Estimated by a model fitted to DFT

Crystal & Theory & Remark & Work of separation per unit area [J/m2] \\
\hline
Cmcm BaPd(010) on P42/mnm MgTa2O6(100) & ML-estimated r2SCAN+rVV10 & this method failed a lab check: work of separation & 1 \\
MnF₂ (110) with a Nb₄N₅ (001) overlayer & ML-estimated r2SCAN+rVV10 & this method failed a lab check: work of separation & 1.4 \\